{"compound": "SrWHf", "space_group": "P-62m", "method": "ML-r²SCAN", "maximum plasma frequency [eV]": 3.53}